According to ML-DFT-r2SCAN, Sc4TaRh3 (P4/mmm) has a reflectivity (550 nm) of 49.3 %.
According to ML-DFT-r2SCAN, LaAg2Zn4 (#139) has a reflectivity (550 nm) of 62.3 %.
According to ML-DFT-r2SCAN, ScAsAl (#107) has a reflectivity (550 nm) of 48.7 %.
According to ML-DFT-r2SCAN, Pr7InCuNi3Pd4Au2 (#2) has a reflectivity (550 nm) of 53.1 %.
At the ML-DFT-r2SCAN level, Mg3V2ZnRh6 (Pm-3m) shows a reflectivity (550 nm) of 59.0 %.
At the ML-DFT-r2SCAN level, YPdGe2 (#71) shows a reflectivity (550 nm) of 50.7 %.
According to ML-r2SCAN+rVV10, O16Te3 (#166) has a reflectivity (550 nm) of 10.3 %.
According to ML-DFT-r2SCAN, F2MoAg (#26) has a reflectivity (550 nm) of 35.0 %.
At the ML-DFT-r2SCAN level, TiPt2Rh6 (#160) shows a reflectivity (550 nm) of 71.9 %.
According to ML-DFT-r2SCAN, YGa2Au4 (#136) has a reflectivity (550 nm) of 60.1 %.
According to ML-DFT-r2SCAN, Sr8Al16In3Sn9As4 (I-4m2) has a reflectivity (550 nm) of 55.7 %.
At the ML-DFT-r2SCAN level, Nb8Pd3Zn (#123) shows a reflectivity (550 nm) of 61.5 %.
At the ML-DFT-r2SCAN level, InGa2Ru3 (#12) shows a reflectivity (550 nm) of 49.6 %.
At the ML-DFT-r2SCAN level, TiW2F (#131) shows a reflectivity (550 nm) of 56.1 %.
At the ML-DFT-r2SCAN level, La5InRh5 (P-6m2) shows a reflectivity (550 nm) of 52.4 %.
At the ML-DFT-r2SCAN level, YTaSb (#62) shows a reflectivity (550 nm) of 45.7 %.
According to ML-DFT-r2SCAN, Nd2Ni12As7 (#174) has a reflectivity (550 nm) of 45.7 %.
According to ML-DFT-r2SCAN, TbFe2Pt2 (#139) has a reflectivity (550 nm) of 53.7 %.
At the ML-DFT-r2SCAN level, CaPtInSn (#38) shows a reflectivity (550 nm) of 50.8 %.
According to ML-DFT-r2SCAN, Rh2IrSe6 (#12) has a reflectivity (550 nm) of 49.1 %.
According to ML-DFT-r2SCAN, Cu3Sb2 (#72) has a reflectivity (550 nm) of 59.2 %.
According to ML-DFT-r2SCAN, ordered Zn0.5Mg0.5Ag (#123) has a reflectivity (550 nm) of 67.2 %.
At the ML-DFT-r2SCAN level, HfSr3Zn2 (#65) shows a reflectivity (550 nm) of 55.0 %.
According to ML-DFT-r2SCAN, Sr2AuO3 (#71) has a reflectivity (550 nm) of 23.7 %.